crystal & space group & functional & ordinary index no at 589 nm (E ⊥ c) \\
\hline
Al2CuO4 & P4/ncc, No. 130 & ML-r2SCAN shifted to the HSE06 gap & 1.9 \\
TlMnNaI6 & P312 & ML-r2SCAN+U+rVV10 shifted to the HSE06 gap & 2.4 \\
Bi2SeF4 & R-3m, No. 166 & ML-r2SCAN+U shifted to the HSE06 gap & 2.6 \\
ScFe(SeO3)(SeO4) & R-3m, No. 166 & ML-r2SCAN+U shifted to the HSE06 gap & 2.1 \\
RbBa2Au3As2 & R-3m, No. 166 & ML-r2SCAN+rVV10 shifted to the HSE06 gap & 4.3 \\
Ga2MgTiO6 & R3, No. 146 & ML-r2SCAN shifted to the HSE06 gap & 2.1 \\
neptunium(III) telluride & P-3m1, No. 164 & ML-r2SCAN shifted to the HSE06 gap & 3.7 \\
SrAgSBr & R-3m, No. 166 & ML-r2SCAN+rVV10 shifted to the HSE06 gap & 2.2 \\